Approximate values from a learned model for real and hypothetical materials:

ML-r2SCAN, quasi-harmonic to first order gives SrAl₇Zn₈Cu₁₄Pt₂ (R3m) a mean linear thermal expansion coefficient at room temperature from r2SCAN of 15.9 10⁻⁶/K.